Estimates from a network trained on simulations for materials that may not exist

β-AlxIn1−xGaO3 (x = 0.75)/β-AlGaO3 heterostructure grown on β-Al1.5In0.25Ga0.25O3(001)
functional: an ML model of a dielectric-dependent hybrid + spin-orbit coupling
remark: this method failed a lab check
band offset VBM(first layer) − VBM(second layer): 0.13 eV

monoclinic CsCrP2S7 (C2)
functional: ML-r²SCAN, quasi-harmonic to first order
average linear CTE at 300 K (r2SCAN): 20.1 ×10⁻⁶ K⁻¹

monoclinic Sr2Ni2Ge2O (C2/m)
functional: ML-r2SCAN meta-GGA
modulus of elasticity in shear: 33.8 GPa

Sr3AgSbO6 (R-3c)
functional: ML-r²SCAN+U
remark: without LO-TO splitting
ω_max(Γ): 643 1/cm

rhombohedral Tl2Fe4Po2Br19 (R-3m)
functional: ML-r²SCAN+U
remark: without LO-TO splitting
ω_max(Γ): 265 1/cm

monoclinic Bi2MgTiO6 (bismuth magnesium titanate) (P21/c)
functional: ML-r2SCAN meta-GGA
r2SCAN-calculated ε_inf: 6.41

Ho2CaS (Cmcm), (010) surface
functional: ML-r2SCAN meta-GGA
work function: 2.84 eV

Cu3NbSe4(110) with a NdS(100) overlayer
functional: ML-r²SCAN+rVV10
remark: this method failed a lab check
interface separation energy: 1.00 J/m^2